Wherever a method is named below, the value is a machine-learned estimate of what it would give, not a calculation or measurement. Some random noise has been added.

The ML-predicted DFT-HSE06 functional places the binding energy (positive = bound) for neutral pair from neutral constituents for Mn on Y's site next to Te on O's site in cubic Y2O3 (Ia-3) at 2.3 eV.
For a system consisting of one Be atom in place of a host Si atom in the interfacial region of erbium bismuthide/silicon(111) (remark: an idealized interface), the ML-predicted DFT-r2SCAN segregation energy per atom (most stable interface position minus a position inside the semiconductor) is -1.61 eV.
Within ML-predicted DFT-r2SCAN, the segregation energy (energy change on moving the dopant from inside the semiconductor to its most stable interface site) for the Zr_i defect at the interface between tantalum and silicon(110) (remark: an idealized interface) comes to -2.32 eV.
The ML-predicted DFT-HSE06 prediction for the binding energy (positive if they attract) (between neutral defects) of the Ru_Ge-As_Si associate in zinc-blende Si0.5Ge0.5 (ordered arrangement of the alloy atoms) is 1.2 eV.
Note on Li on Ge's site next to Pt on Si's site in zinc-blende SiGe (F-43m, an ordered alloy): binding energy (positive if they attract) (between neutral defects) with ML-predicted DFT-HSE06 is 2.8 eV.
Next is the Sr–Pt complex (SrSi–PtSi) in diamond cubic Si (Fd-3m, #227), where ML-predicted DFT-HSE06 puts the complex binding energy (isolated defects minus complex) for neutral defects at about 1.79 eV.
Entry for a vacancy of Te next to Cl on Te's site in ZnTe (F-43m): ML-predicted DFT-HSE06 binding energy (neutral defects, positive means attraction) = about 0.8 eV.
Our ML-predicted DFT-r2SCAN estimate of the best-site segregation energy for the a-Zr0.9Y0.1O1.95/silicon(100) interface with an interstitial Zn atom (remark: an idealized interface; a learned potential made the glass) is -1.06 eV.
The ML-predicted DFT-r2SCAN functional places the interfacial dopant segregation energy for an interstitial Zn atom at the pentatungsten trisilicide (W5Si3 type)/silicon(111) interface (remark: an idealized interface) at about -1.70 eV.
Based on ML-predicted DFT-HSE06, the binding energy (positive if they attract) (between neutral defects) for the complex formed by a hafnium substitutional and the zirconium interstitial (Hf_Si–Zr_i) in diamond cubic silicon (Fd-3m, No. 227) is estimated at 1.4 eV.
